Neural-network predictions for real and hypothetical materials:

ML-r2SCAN meta-GGA run on Na3Y3US8 (R-3m), (10-14) surface finished: E_vac − E_VBM = 4.23 eV
ML-r2SCAN meta-GGA run on tetragonal ZnLiAsSe4 (I-4), (100) face finished: E_vac − E_VBM = 5.91 eV
ML-r2SCAN+U+rVV10 run on CuMn2InO4 (P-3m1), (10-12) surface finished: E_vac − E_VBM = 4.62 eV
ML-r2SCAN meta-GGA run on trigonal Ga2CaON2 (P3m1), (10-11) face finished: E_vac − E_VBM = 4.22 eV
ML-r2SCAN meta-GGA run on orthorhombic AlHg2CsTe4 (I222), (101) face finished: E_vac − E_VBM = 5.05 eV
ML-r2SCAN+rVV10 run on monoclinic K2SeS4 (Cc), (130) face finished: E_vac − E_VBM = 4.70 eV
ML-r2SCAN+rVV10 run on K2Sc2HfSe6 (C2/m), (110) surface finished: E_vac − E_VBM = 5.02 eV
ML-r2SCAN+rVV10 run on monoclinic PoTeS (P21/m), (001) face finished: E_vac − E_VBM = 5.46 eV
ML-r2SCAN+U run on tetragonal Mn2HgCuO6 (I-4m2), (001) face finished: E_vac − E_VBM = 6.04 eV
ML-r2SCAN meta-GGA run on tetragonal Zn2BaH6 (P4/m), (110) face finished: E_vac − E_VBM = 5.21 eV
ML-r2SCAN meta-GGA run on YTa3O9 (P21/m), (101) surface finished: E_vac − E_VBM = 7.11 eV
ML-r2SCAN meta-GGA run on tetragonal silver aluminum oxide (I-42d), (112) face finished: E_vac − E_VBM = 5.81 eV
ML-r2SCAN+rVV10 run on Pb2BeSi2O7 (P42/mnm), (100) surface finished: E_vac − E_VBM = 6.06 eV
ML-r2SCAN+rVV10 run on tetragonal Al2Ca5Te8 (I-4m2), (100) face finished: E_vac − E_VBM = 5.09 eV
ML-r2SCAN+rVV10 run on monoclinic Au2SiSe3 (P21/c), (001) face finished: E_vac − E_VBM = 5.76 eV
ML-r2SCAN meta-GGA run on rhombohedral CPN3 (R-3c), (11-26) face finished: E_vac − E_VBM = 6.23 eV
ML-r2SCAN meta-GGA run on orthorhombic Nb2YO5N (Pnma), (100) face finished: E_vac − E_VBM = 6.43 eV
ML-r2SCAN+D4 run on Cu3TaTeSe2S (Cm), (001) surface finished: E_vac − E_VBM = 4.73 eV
ML-r2SCAN meta-GGA run on rhombohedral Hf4Sc3NdO14 (R-3m), (10-17) face (remark: 4f levels left out) finished: E_vac − E_VBM = 6.25 eV
ML-r2SCAN+rVV10 run on tetragonal Sc2HgTe4 (I-4), (110) face finished: E_vac − E_VBM = 5.68 eV
ML-r2SCAN+rVV10 run on monoclinic Cs4As2Se9 (C2/c), (010) face finished: E_vac − E_VBM = 4.32 eV
ML-r2SCAN+rVV10 run on orthorhombic potassium pertechnetate (Pbcn), (010) face finished: E_vac − E_VBM = 7.85 eV
ML-r2SCAN meta-GGA run on rhombohedral Ni4GdO8 (R-3m), (0001) face finished: E_vac − E_VBM = 2.94 eV
ML-r2SCAN+rVV10 run on monoclinic MoNSeO7 (P21/c), (100) face finished: E_vac − E_VBM = 8.40 eV
ML-r2SCAN+U run on monoclinic Sn2ZnSrO6 (C2/c), (10-1) face finished: E_vac − E_VBM = 6.59 eV
ML-r2SCAN+rVV10 run on monoclinic La8Ti4TeRu3O24 (P21/c), (011) face finished: E_vac − E_VBM = 3.73 eV
ML-r2SCAN meta-GGA run on triclinic CdMgSr7B14Se2O28 (P-1), (100) face finished: E_vac − E_VBM = 5.29 eV
ML-r2SCAN+rVV10 run on orthorhombic Li2SBr4 (Cmce), (010) face finished: E_vac − E_VBM = 6.64 eV
ML-r2SCAN meta-GGA run on orthorhombic AgKS (Pnma), (101) face finished: E_vac − E_VBM = 3.87 eV
ML-r2SCAN+rVV10 run on orthorhombic PbPtSe (Pbca), (001) face finished: E_vac − E_VBM = 4.96 eV
ML-r2SCAN+U run on triclinic lithium nickel fluorosulfate (P-1), (010) face finished: E_vac − E_VBM = 7.78 eV
ML-r2SCAN meta-GGA run on monoclinic Y2Ca2Se5 (P21/c), (10-2) face finished: E_vac − E_VBM = 5.33 eV